Neither calculated nor measured, every value below is a machine-learned model's estimate of what the named method would find. Some random noise has been added.

For the Ce vacancy and substitutional N on the O site in adjacent positions in the fluorite CeO2 lattice, estimated HSE06 gives the defect binding energy (pair and separate parts all uncharged, positive means bound) as 0.0 eV.
Estimated dopant segregation energy (best interface site relative to the semiconductor interior, negative if the interface is preferred) for Be on a host lattice site at the interface that Si3Ge(001) forms with amorphous Y2Zr2O7 (remark: an idealized interface; a learned potential made the glass) (estimated r2SCAN): about -1.0 eV.
In the estimated r2SCAN description of Rh(111) in contact with rhombohedral perovskite-type LaAlO3(10-10) across an interface containing an amount of C equivalent to 0.42 ML (remark: not checked against measurements), the interfacial work of separation (both surfaces relaxed, impurity retained by the one that binds it more strongly) is about 0.92 J/m².
Evaluating the binding energy (separated minus paired, all defects neutral) for the C-on-Si substitution next to the Zr interstitial in SiGe, ordered as zinc blende (the real alloy is random) with estimated HSE06 gives about 0.7 eV.
For the binding energy (drop in energy from two distant neutral defects to one neutral pair) for a single Mo adatom captured by the S vacancy in monolayer WS2, the estimated HSE06 value is 2.8 eV.
Estimated HSE06 neutral binding energy (referenced to the two isolated neutral defects, positive if pairing is favoured) for a pair of adjacent defects in rhombohedral LaAlO3 comprising the As_La substitutional defect and H at a site normally held by O: about 3.2 eV.
For the pair binding energy (neutral charge states, negative if unbound) for the W-on-Ti substitution directly beside F at a site normally held by O in TiO2 (P42/mnm), the estimated HSE06 value is 2.4 eV.
Estimated HSE06 puts the neutral-pair binding energy (positive when the pair is more stable than its separate neutral parts) for a single Co interstitial as a nearest neighbour of one Sb atom in place of a host F atom in CaF2 at about 4.1 eV.
The table lists the estimated r2SCAN+rVV10 relaxed interfacial work of separation for the In(101)-on-Al2O3(100) (β-gallia structure) interface carrying Cl at 0.21 monolayer coverage (remark: this method failed a lab check: a work of adhesion's change between two substrates) as 0.44 J/m2.
With estimated HSE06, the binding energy (cost of moving the two defects far apart, all species neutral) for the S-on-Mo substitution and Sr at a site normally held by Te side by side in monolayer MoTe2 is about 1.8 eV.
The estimated HSE06 full dissociation energy (cost of separating the cluster into a vacancy and individual dopants, all neutral) for a complex of one vacancy and one Sn and one N on adjoining lattice sites in Si is 3.99 eV.
Note that the estimated r2SCAN segregation energy per dopant atom for a single Be atom replacing Ge located at the Ge(111)/Ni3Ge boundary (remark: an idealized interface) is -0.6 eV.
Q: What is the estimated r2SCAN relaxed film-substrate work of separation for an interface holding 14.2 S atoms per square nanometre between W(110) and rutile-type IrO2(100) (remark: not checked against measurements)? A: about 0.41 J/m².
Within the estimated r2SCAN+rVV10 approximation, the work of separation for Pd(001) on MoC(10-10) (tungsten carbide structure) with 5.4 O atoms per square nanometre where the two meet (remark: this method has passed no lab check, and failed one on pairs that react) takes the value about 2.2 J/m².
The estimated r2SCAN number for the segregation energy per dopant atom of an interface between ErBi (relaxed from COD 1539423) and Si(110) containing Ti at an interstitial site (remark: an idealized interface) is -2.2 eV.
Our estimated r2SCAN estimate of the segregation energy (dopant energy at the best interface site minus that inside the semiconductor) for a single Zn interstitial sitting between the W5Si3 (W5Si3 type) film and the Si(111) surface (remark: an idealized interface) is -1.61 eV.
Evaluating the pair binding energy for the first-neighbour pair formed by H at a site normally held by O and one In atom in place of a host Ce atom in CeO2 (remark: all defects neutral) with estimated HSE06 gives about 0.5 eV.
